## Ca₂Cu₆Au (C2/m, monoclinic)
ML-DFT-r2SCAN results
states at Fermi level: 0.35 per eV per atom

## WCa5Ga4 (P4/mmm)
ML-DFT-r2SCAN results
states at Fermi level: 0.55 per eV per atom

## Rh₂VAl (P4/mmm, tetragonal)
ML-DFT-r2SCAN results
states at Fermi level: 0.43 per eV per atom

## AgSb3Cu6 (P63/mcm)
ML-DFT-r2SCAN results
states at Fermi level: 0.31 per eV per atom